RbAu(BrO3)4 (C2)
functional: ML-r2SCAN
estimated volume deformation potential of the minimum direct band gap: -0.15 eV

Rh3S2 (R32)
functional: ML-r2SCAN
phonon free energy Fph(600 K): -109 meV atom⁻¹

Ta2Ir2GaTe (I-42d)
functional: ML-r2SCAN
maximum thickness-shear-mode (TSM) coupling coefficient k²: 1.2 %

ZnFe2Sn5 (Immm)
functional: ML-r2SCAN
average sound velocity: 2.18 km s⁻¹

Ti3Te2 (R32)
functional: ML-r2SCAN
zero-point vibrational energy (ZPVE): 31.9 meV atom⁻¹

NaPrSe2 (R-3m)
functional: ML-r2SCAN+rVV10
electron effective mass for density of states calculations: 1.26 m_0

SrMg9Pd2 (I41/amd)
functional: ML-r2SCAN
longitudinal sound velocity: 4.80 km s⁻¹

CaSrSn6 (C2/m)
functional: ML-r2SCAN
stiffness coefficient c12: 29 GPa